ML-r²SCAN+rVV10 predicts that In$_{4}$SnSe$_{7}$ (No. 164) has an electron mass (in the ab plane) of 0.236 m_e.